{"compound": "β-Al0.75In0.5Ga0.75O3/β-Al0.25In0.25Ga1.5O3 interface grown on β-Ga2O3(−201)", "method": "an ML model of a dielectric-dependent hybrid with spin–orbit coupling", "remark": "this method failed a lab check", "electron barrier from the first layer into the second layer [eV]": -0.1}
{"compound": "ScRh/InGaAs2(001) contact", "method": "ML-r2SCAN with HSE06 band edges", "remark": "this method failed a lab check", "barrier height ΦBn [eV]": -0.3}
{"compound": "AuK2N2Pt", "space_group": "Pmmm", "method": "ML-r2SCAN", "shear modulus G [GPa]": 29}
{"compound": "CuAuS", "space_group": "Cmme", "system": "interstitial F", "method": "an ML model of the study of a defect (r2SCAN+rVV10, against HSE06's band edges)", "remark": "further charges may be stable", "defect formation energy at mid-gap under the most favorable growth conditions [eV]": 0.9}
{"compound": "Pnma HfSi(210) on F-43m NbRuSb(110)", "method": "ML-r2SCAN+rVV10 with HSE06 band edges", "remark": "this method failed a lab check", "barrier height ΦBn [eV]": 0.3}
{"compound": "Te6UY", "space_group": "Amm2", "system": "(001) slab", "method": "ML-r2SCAN", "energy of fluorine adsorption with the regularized-restored SCAN (r²SCAN) functional [eV]": 0.1}
{"compound": "Al2Fe2Gd6La22O45", "space_group": "C2", "method": "ML-r2SCANh", "high-frequency dielectric constant": 4.1}
{"compound": "amorphous SiO2/HfO2 gate stack with 50% Ac–50% Lu oxide dipole layer", "method": "ML-r2SCAN", "remark": "a learned potential made the glass; this method failed a lab check; the HfO2 is largely crystalline", "threshold-voltage change (ΔVTH) [V]": -0.43}
{"compound": "non-crystalline (Al2O3)0.84(La2O3)0.16", "method": "ML-r2SCAN", "remark": "a learned potential made the glass", "total dielectric constant (electronic + ionic)": 11}
{"compound": "N4WZn3", "space_group": "Pmn21", "system": "Zn vacancy (V_Zn) diffusion, ion charge: 2, path: the easiest", "method": "ML-HSE06 on a learned potential's paths", "diffusion barrier [eV]": 1.2}
{"compound": "In2Se3TeZn", "space_group": "P1", "system": "Li-for-Zn substitution (LiZn)", "method": "ML-HSE06", "remark": "further charges may be stable", "transition level ε(0/−) measured from the VBM [eV]": 0.1}
{"compound": "Ba5N6Sn2", "space_group": "C2/c", "system": "(11-1) slab", "method": "ML-r2SCAN", "γ_surf [J/m²]": 0.6}
{"compound": "CaIn2Zn2", "space_group": "I4/mmm", "system": "(100) slab", "method": "ML-PBEsol", "WF [eV]": 4.0}
{"compound": "Al", "space_group": "Fm-3m", "system": "dilute Cu solute", "method": "ML-r2SCAN", "solution enthalpy referenced to the pure solute element [eV]": -0.1}
{"compound": "non-crystalline Ge14Si10As49Se27 (at.%)", "method": "ML-r2SCAN+D3", "remark": "a learned potential made the glass", "predicted bandgap without tail states [eV]": 1.4}
{"compound": "AlInSnTe", "space_group": "P2", "method": "ML-r2SCANh", "remark": "without LO-TO splitting", "highest-frequency Γ mode without LO–TO splitting [cm-1]": 323}